Machine-learning estimates, not calculations

## ZrB12 (111) (Fm-3m)/NbSe2 (0001) (P6_3/mmc)
estimated r2SCAN+rVV10 results
interfacial work of separation: 1.3 J/m^2

## TbAs (100) (Fm-3m)/Li (100) (Im-3m)
estimated r2SCAN+rVV10 results
interfacial work of separation: 1.4 J/m^2

## P63/mmc Ho(0001) on Immm CsS(010)
estimated r2SCAN+rVV10 results
remark: this method failed a lab check: work of separation
interfacial work of separation: 1.7 J/m^2

## LuPd (110) (Pm-3m)/SmRh (100) (Pm-3m)
estimated r2SCAN+rVV10 results
interfacial work of separation: 3.4 J/m^2

## SrF2 (110) (fluorite structure) covered by V (110)
estimated r2SCAN+rVV10 results
remark: this method failed a lab check: a work of adhesion's change between two substrates
interfacial work of separation: 0.8 J/m^2

## Au (100) (Fm-3m)/V3Sb (111) (Pm-3n)
estimated r2SCAN+rVV10 results
interfacial work of separation: 3.3 J/m^2

## Lu (10-10) (P6_3/mmc)/Bi2Te3 (0001) (R-3m)
estimated r2SCAN+rVV10 results
remark: this method failed a lab check: work of separation
interfacial work of separation: 2.3 J/m^2

## NbAu2 (11-20) (P6/mmm)/ZrMo2O8 (001) (C2/c)
estimated r2SCAN+rVV10 results
remark: this method failed a lab check: work of separation
interfacial work of separation: 1.6 J/m^2

## Al (100) (Fm-3m)/ZnSnF6 (11-20) (R-3)
estimated r2SCAN+rVV10 results
remark: this method failed a lab check: work of separation
interfacial work of separation: 1.3 J/m^2

## YCu5 (0001) (P6/mmm)/PrMg (111) (Pm-3m)
estimated r2SCAN+rVV10 results
interfacial work of separation: 2.5 J/m^2

## TiSi (110) (Pnma)/ZrC (100) (Fm-3m)
estimated r2SCAN+rVV10 results
interfacial work of separation: 2.3 J/m^2

## KI (100) (Fm-3m)/InF3 (10-14) (R-3c)
estimated r2SCAN+rVV10 results
interfacial work of separation: 0.7 J/m^2

## P63/mmc Ti2GaN(0001) on Pnma BaCO3(001)
estimated r2SCAN+rVV10 results
remark: this method failed a lab check: work of separation
interfacial work of separation: 0.4 J/m^2

## Cu3Al (100) (Pmmn)/HfO2 (110) (Fm-3m)
estimated r2SCAN+rVV10 results
remark: this method failed a lab check: work of separation
interfacial work of separation: 1.4 J/m^2

## AlF3 (01−12) (rhombohedral trifluoride structure) covered by Rh (001)
estimated r2SCAN+rVV10 results
remark: this method failed a lab check: a work of adhesion's change between two substrates
interfacial work of separation: 0.4 J/m^2

## R-3m PtCoO2(0001) on Fm-3m Co(110)
estimated r2SCAN+rVV10 results
interfacial work of separation: 5.5 J/m^2

## Mg (0001) (P6_3/mmc)/NiB (111) (Cmcm)
estimated r2SCAN+rVV10 results
interfacial work of separation: 2.1 J/m^2

## Co (0001) (P6_3/mmc)/ScSb (100) (Fm-3m)
estimated r2SCAN+rVV10 results
interfacial work of separation: 2.3 J/m^2

## Mo (110) (Im-3m)/Co (0001) (P6_3/mmc)
estimated r2SCAN+rVV10 results
interfacial work of separation: 5.1 J/m^2

## GaN (0001)A (P6_3mc)/Hf2N2S (0001) (P-3m1)
estimated r2SCAN+rVV10 results
interfacial work of separation: 3.2 J/m^2

## B13C2 (01-15) (R-3m)/PbClF (001) (P4/nmm)
estimated r2SCAN+rVV10 results
remark: this method failed a lab check: work of separation
interfacial work of separation: 0.9 J/m^2

## RbAu (110) (Pm-3m)/InP (110) (F-43m)
estimated r2SCAN+rVV10 results
interfacial work of separation: 0.7 J/m^2

## Fm-3m ScSe(100) on C2/c Bi2Ti4O11(100)
estimated r2SCAN+rVV10 results
remark: this method failed a lab check: work of separation
interfacial work of separation: 0.6 J/m^2

## CuAl2 (110) (I4/mcm)/AgYTe2 (101) (P-42_1m)
estimated r2SCAN+rVV10 results
remark: this method failed a lab check: work of separation
interfacial work of separation: 1 J/m^2

## P-3m1 La2O3(0001) on P41212 TeO2(110)
estimated r2SCAN+rVV10 results
interfacial work of separation: 0.9 J/m^2

## Co (100) (Fm-3m)/Cu3VSe4 (100) (P-43m)
estimated r2SCAN+rVV10 results
remark: this method failed a lab check: work of separation
interfacial work of separation: 1.4 J/m^2

## ZnAl2O4 (001) (spinel structure) covered by Pd (001)
estimated r2SCAN+rVV10 results
remark: this method failed a lab check: a work of adhesion's change between two substrates
interfacial work of separation: 1.2 J/m^2

## Be2C (111) (Fm-3m)/AlGaN2 (010) (Pmc2_1) [wurtzite (10-10)]
estimated r2SCAN+rVV10 results
interfacial work of separation: 2.6 J/m^2

## V (110) (Im-3m)/La2O2S (01-11) (P-3m1)
estimated r2SCAN+rVV10 results
remark: this method failed a lab check: work of separation
interfacial work of separation: 1.9 J/m^2

## ZnGeP2 (100) (I-42d)/SrWO4 (001) (I4_1/a)
estimated r2SCAN+rVV10 results
interfacial work of separation: 0.5 J/m^2

## ErAs (100) (Fm-3m)/Cu6Sn5 (100) (C2/c)
estimated r2SCAN+rVV10 results
interfacial work of separation: 1.2 J/m^2

## Al (110) (Fm-3m)/YPt2 (100) (Fd-3m)
estimated r2SCAN+rVV10 results
interfacial work of separation: 3.6 J/m^2